At the ML-r²SCAN level, Y4Pt9Ge5 in R-3m shows a room-temperature resistivity of 93 μΩ cm.
According to ML-r²SCAN+rVV10, a neutral As-site vacancy (VAs) in tetragonal Ba4As2O in I4/mmm (As-rich) has a defect formation energy of 3.68 eV.